Rough figures, taken from calculations and perturbed at random.

If approximate HSE06 is used for a vacancy of Si next to interstitial H in HfSiO4 (I41/amd) (remark: the host may rearrange around v_Si–H_i(0); v_Si(0) can rearrange into a lower defect; v_Si can rearrange into a lower defect), the resulting binding energy (positive if they attract) (between neutral defects) is 7.0 eV.
In approximate HSE06, the binding energy (positive if they attract) (between neutral defects) associated with the complex formed by C substituting for O and Ge substituting for In in cubic indium(III) oxide is about 1.31 eV.
Here the binding energy (positive if they attract) (between neutral defects) for the complex formed by Al substituting for Si and C substituting for O in alpha-quartz silicon dioxide (remark: Al_Si–C_O(0) has rearranged away from the named sites) is given by approximate HSE06 as about 2.09 eV.
Note on the complex formed by Mg substituting for In and Mg substituting for In in cubic indium(III) oxide: binding energy (positive if they attract) (between neutral defects) with approximate HSE06 is 0.9 eV.
Within approximate HSE06, the binding energy (positive if they attract) (between neutral defects) for the complex formed by a Ga-on-As antisite defect and Te substituting for As in gallium(III) arsenide comes to about 1.34 eV.
The table lists the approximate HSE06 binding energy (positive if they attract) (between neutral defects) for the complex formed by Si substituting for In and Sn substituting for In in indium(III) phosphide as about -0.67 eV.
Method: approximate HSE06; property: binding energy (positive if they attract) (between neutral defects); structure: the complex formed by Hf substituting for In and Sn substituting for In in IGZO (P2/m, #10, atomically ordered alloy); value: -0.34 eV.
Modelling the complex formed by C substituting for N and O substituting for N in gallium(III) nitride with approximate HSE06, one finds that the binding energy (positive if they attract) (between neutral defects) is 3.3 eV.
